Machine-learning estimates, not calculations

3C-SiC (#216), Hf_C-In_Si pair
functional: ML-HSE
binding energy (positive if they attract) (Hf_C(0) + In_Si(-1) → Hf_C–In_Si(-1)): 0.17 eV

polar orthorhombic HfO2 (#29), Ti_Hf-K_i pair
functional: surrogate HSE
binding energy (positive if they attract) (Ti_Hf(+1) + K_i(+1) → Ti_Hf–K_i(+2)): 0.42 eV

sapphire (Al2O3), Zn_Al-Ni_i pair
functional: ML-HSE
binding energy (positive if they attract) (Zn_Al(-1) + Ni_i(0) → Zn_Al–Ni_i(-1)): 0.39 eV

alpha-quartz SiO2 (#154), Fe_Si-K_i pair
functional: ML-estimated HSE
binding energy (positive if they attract) (Fermi level at the valence band's top): -0.56 eV

baddeleyite (ZrO2), Mg_Zr-W_Zr pair
functional: ML-predicted HSE
binding energy (positive if they attract) (Fermi level at the host's own trapped hole's level): -0.22 eV